Surrogate-model predictions

ML-estimated HSE06 run on theta-Al2O3 (C2/m), 1NN complex of N substituting for O with Ta on the Al sublattice (remark: shallow levels aren't counted) finished: 0/-1 level, VBM-referenced = 5.85 eV
estimated HSE06 run on polar orthorhombic HfO2 (Pca21), nearest-neighbour pair of substitutional Sc on the Hf site and a single N interstitial (remark: shallow levels aren't counted) finished: ε(+1/0) referenced to the valence band edge = 2.21 eV